Approximate values from a learned model for known or invented materials (not calculations):

RbMgH3 in P63/mmc by ML-r2SCAN → static dielectric constant 7.9
ZrO₅C₂ in C2/c, #15 by ML-r2SCAN → static dielectric constant 9.2
Ba4CrGaRu2O12 in Cc by ML-r2SCAN → static dielectric constant 27.4
barium hafnium selenide (Ba₃HfSe₅) in Pnma, #62 by ML-r2SCAN → static dielectric constant 16.0
cadmium zinc fluoride (CdZn₂F₆) in P4₂/mnm, #136 by ML-r2SCAN → static dielectric constant 7.6
Cs3LiMo2O8 in Pccm by ML-r2SCAN → static dielectric constant 7.9
calcium gadolinium oxide (Ca₂Gd₂O₅) in C2/m, #12 by ML-PBEsol+U → static dielectric constant 18.3
ScNpAlLaO₆ in Pc, #7 by ML-r²SCAN+U and HSE06 → static dielectric constant 24.5
Ca₃SiO in P1̄, #2 by ML-r²SCAN and r²SCAN+rVV10 → static dielectric constant 25.0
FeMgLaSrO₆ in R3, #146 by ML-r²SCAN+rVV10 → static dielectric constant 25.5
Mg₂SrSbAs in P3m1, #156 by ML-r²SCAN and r²SCAN+rVV10 → static dielectric constant 13.4
ZrRuF8 in C2/m by ML-r²SCAN and r²SCAN+rVV10 → static dielectric constant 7.6
Pb25Mg7Se8S24 in R3m by ML-r²SCAN+rVV10 → static dielectric constant 78
TcAs2 in Pnnm by ML-r2SCAN → static dielectric constant 31.6
barium calcium thorium arsenide (BaCa₂Th₃As₆) in P1̄, #2 by ML-r²SCAN+rVV10 → static dielectric constant 28.4
aluminum tin oxide (Al₂SnO₅) in P1̄, #2 by ML-r2SCAN → static dielectric constant 10.2
lanthanum bismuth oxide (LaBi₃O₆) in C2, #5 by ML-r²SCAN and r²SCAN+rVV10 → static dielectric constant 30.0
WBaON₂ in Cc, #9 by ML-r²SCANh → static dielectric constant 31.4
MnV3In3O10 in C2 by ML-r²SCAN+U and HSE06 → static dielectric constant 19.6
barium silver tin selenide (BaAg₂SnSe₄) in I222, #23 by ML-r²SCAN and r²SCAN+rVV10 → static dielectric constant 12.6
barium strontium iron fluoride (BaSrFeF₇) in P2₁/c, #14 by ML-r²SCAN+U and HSE06 → static dielectric constant 9.9
barium protactinium oxide (BaPa₂O₆) in C2/m, #12 by ML-r2SCAN → static dielectric constant 18.7
ZrSrSi₂O₇ in Imma, #74 by ML-r2SCAN → static dielectric constant 13.9
KInMo2O8 in C2/c by ML-r2SCAN → static dielectric constant 9.9